Estimates for ideal, clean interfaces

Fm-3m Cu(110) on R-3m KLaO2(0001); surrogate r2SCAN+rVV10 (remark: this method failed a lab check: work of separation); work of separation: 0.49 J/m2
hexagonal NbAu2(10-10)/cubic RuSi(110); surrogate r2SCAN+rVV10 (remark: this method failed a lab check: work of separation); work of separation: 4.39 J/m2
hexagonal ScB2(11-20)/HfO2(100) [Pca21]; surrogate r2SCAN+rVV10 (remark: this method failed a lab check: work of separation); work of separation: 2 J/m2
Cmcm BaPd(111) on P63/mmc V2AlC(0001); surrogate r2SCAN+rVV10; work of separation: 2.39 J/m2